Estimates for ideal, clean interfaces

ML-predicted r2SCAN+rVV10 gives Pd(001) deposited on Nb-terminated Nb2AlC(0001) (remark: this method has passed no lab check, and failed one on pairs that react) a work of interfacial separation per unit area of 5.7 J/m².
ML-predicted r2SCAN+rVV10 gives a Cu(100) (Fm-3m)/PdGa(110) (P213) stack an interface separation energy of 2.65 J/m².
ML-predicted r2SCAN+rVV10 predicts that a NbP(103) (I41md)/RbHoS2(10-14) (R-3m) stack (remark: this method failed a lab check: work of separation) has an interface separation energy of 0.63 J/m².
ML-predicted r2SCAN+rVV10 gives a LaH2(111) (Fm-3m)/Sr4P2O(110) (I4/mmm) stack (remark: this method failed a lab check: work of separation) an interface separation energy of 0.43 J/m².
ML-predicted r2SCAN+rVV10 predicts that Y(0001) deposited on LaAlO3(11−20) (remark: this method failed a lab check: a work of adhesion's change between two substrates) has a work of interfacial separation per unit area of 2.33 J/m².
ML-predicted r2SCAN+rVV10 predicts that Hf(0001) on Nb2C(01−11) (anti-CdI2 structure) (remark: this method has passed no lab check, and failed one on pairs that react) has a work of interfacial separation per unit area of 4.08 J/m².
ML-predicted r2SCAN+rVV10 predicts that a TmNiSb(100) (F-43m)/CdSe(100) (F-43m) stack has an interface separation energy of 1.76 J/m².
ML-predicted r2SCAN+rVV10 gives an InSe(0001) (R3m)/CaSO4(001) (Cmcm) stack an interface separation energy of 0.23 J/m².
ML-predicted r2SCAN+rVV10 predicts that a HfSi2(021) (Cmcm)/Sr(10-10) (P63/mmc) stack has an interface separation energy of 1.96 J/m².
ML-predicted r2SCAN+rVV10 gives a SrTl(100) (Pm-3m)/ScGe2(021) (Cmcm) stack an interface separation energy of 1.92 J/m².
ML-predicted r2SCAN+rVV10 gives a Ta2GaC(0001) (P63/mmc)/Zr5Si3(0001) (P63/mcm) stack an interface separation energy of 4.55 J/m².
ML-predicted r2SCAN+rVV10 gives a Th2N2Te(101) (I4/mmm)/PbTe(111) (Fm-3m) stack an interface separation energy of 0.8 J/m².
ML-predicted r2SCAN+rVV10 predicts that Fm-3m HoS(100) on Cmcm BaCu4S3(010) (remark: this method failed a lab check: work of separation) has an interface separation energy of 0.91 J/m².
ML-predicted r2SCAN+rVV10 gives I4/mcm Mo2B(101) on P6/mmm FeSn(10-10) an interface separation energy of 3.27 J/m².
ML-predicted r2SCAN+rVV10 gives a Cd(0001) (P63/mmc)/TiGe2(111) (Fddd) stack an interface separation energy of 1.03 J/m².
ML-predicted r2SCAN+rVV10 predicts that a PbI2(0001) (P63mc)/RbErS2(10-14) (R-3m) stack has an interface separation energy of 0.24 J/m².
ML-predicted r2SCAN+rVV10 gives Pnma PtSi(011) on Pbam Ca2SnO4(010) (remark: this method failed a lab check: work of separation) an interface separation energy of 2.14 J/m².
ML-predicted r2SCAN+rVV10 gives Cmcm ZrSi(010) on Fm-3m ScB12(111) an interface separation energy of 3.99 J/m².
ML-predicted r2SCAN+rVV10 predicts that a Na(100) (Im-3m)/CoGa3(100) (P42/mnm) stack has an interface separation energy of 1.35 J/m².
ML-predicted r2SCAN+rVV10 predicts that Fm-3m Pt(100) on Pm-3m SmRh(100) has an interface separation energy of 4.61 J/m².
ML-predicted r2SCAN+rVV10 gives Pm-3m MgAu(100) on I4/mcm CoSn2(100) an interface separation energy of 1.84 J/m².
ML-predicted r2SCAN+rVV10 predicts that an AuZn(100) (Pm-3m)/CaTe(100) (Fm-3m) stack (remark: this method failed a lab check: work of separation) has an interface separation energy of 0.93 J/m².
ML-predicted r2SCAN+rVV10 predicts that a Cr5B3(112) (I4/mcm)/BaZnOS(001) (Cmcm) stack (remark: this method failed a lab check: work of separation) has an interface separation energy of 1.65 J/m².
ML-predicted r2SCAN+rVV10 predicts that a CdS(0001)A (P63mc)/SrZn2P2(0001) (P-3m1) stack has an interface separation energy of 0.73 J/m².